# Properties predicted by machine learning for known or invented materials (not calculations)

ML-BEEF-vdW, on RPBE's structures run on triclinic Sc6Hf2N7 (P-1), (001)-oriented surface finished: BEEF-vdW-computed energy of adsorption for OH = -2.36 eV
ML-r²SCAN run on orthorhombic Ca2Ag3Sn (Pmm2) finished: plasma frequency = 4.57 eV
ML-r²SCAN run on triclinic gadolinium borate (GdBO3) (P-1), (001)-oriented surface, from the bulk band edges finished: ionization potential (IP) = 6.66 eV
ML-r²SCAN run on crystalline NbPt gate electrode on a-HfSiO4, with 2 O/nm² at the interface (remark: a learned potential made the glass; this method failed a lab check) finished: effective workfunction Φ_eff = 4.63 eV
ML-r2SCAN+rVV10 run on tetragonal Sr8Ca4As6O3 (I-42d), (100)-oriented surface finished: ionization potential (IP) = 2.81 eV
ML-HSE06 with spin–orbit coupling run on Cd0.6875Zn0.3125Se/InP, pseudomorphic on GaSb(001) (remark: this method failed a lab check) finished: valence-band edge of Zn0.3125Cd0.6875Se above that of InP = -0.43 eV
ML-r2SCAN with HSE06 band edges run on ZnPdF6 (R-3), interstitial Cu (remark: further charges may be stable) finished: transition level ε(0/-) measured from the VBM = 3.76 eV
ML-r2SCAN+rVV10 run on tetragonal CsZnGaAs2 (I-4m2), (001)-oriented surface finished: ionization potential (IP) = 1.29 eV
ML-r2SCAN+rVV10 run on non-crystalline Sn0.51P0.19Ga0.18Al0.12Ox (remark: a learned potential made the glass) finished: formation energy = -2.07 eV atom⁻¹
ML-HSE06 run on tetragonal K2MoWO7 (P-42_1m), Va_{W} (remark: further charges may be stable) finished: transition level ε(0/-) measured from the VBM = 2.80 eV
an ML model of a learned potential run on amorphous Sb23As11Ge11S36Te19 finished: mass density ρ_m = 4.41 g cm⁻³
ML-r2SCAN on a learned potential's paths run on rhombohedral magnesium zirconate (MgZrO3) (R3c), magnesium interstitial migration, ion charge: 2, path: the easiest finished: E_mig = 2.14 eV
ML-r2SCAN with HSE06 band edges run on orthorhombic BaMg2As2 (Pnma), As_{Mg}, at the allowed chemical potentials that minimize its formation energy (remark: further charges may be stable) finished: formation energy (E_F = E_g/2) = 1.65 eV
ML-r²SCAN run on trigonal AsSc2Se3 (P-3m1) finished: elastic shear modulus = 14.5 GPa
ML-r2SCAN+D3 run on non-crystalline Ga–Te–Se (44 at.% Ga, 21 at.% Te and 35 at.% Se) (remark: a learned potential made the glass) finished: estimated gap without tail states = 1.71 eV
ML-r2SCAN+U and HSE06 run on orthorhombic BaMg(SO3)2 (Pnma) finished: high-frequency relative permittivity = 2.73
ML-r2SCAN+rVV10 run on Ag(111) on BaF2(110) (remark: this method failed a lab check) finished: work of separation = 0.35 J/m²
ML-r²SCAN run on monoclinic Cr3P4Pd2Au (P2_1/c) finished: elastic shear modulus = 49 GPa
ML-r²SCAN run on tetragonal La2SrIn2 (P4/mbm), (001)-oriented surface finished: specific surface energy = 0.78 J/m²
ML-r2SCAN+U run on orthorhombic Li2NiGeO4 (Imma) finished: electron effective mass m* = 0.49 mₑ
ML-r2SCAN with HSE06's shift run on non-crystalline Ge–Se–S (12 at.% Ge, 81 at.% Se and 7 at.% S) (remark: a learned potential made the glass; this method failed a lab check) finished: estimated optical band gap E_g from the Tauc plot = 1.64 eV
ML-r2SCAN+rVV10 run on Y5Si3(0001) [P6_3/mcm]/FeAs2(010) [Pnnm] stack (remark: this method failed a lab check) finished: work of separation = 2.56 J/m²
ML-r²SCAN run on W5Si3/AlGaN2(000-1) interface finished: γ_int = 1.89 J/m²
ML-r²SCAN run on Fe2RuSn (P4/mmm) finished: formation energy per atom = 0.07 eV atom⁻¹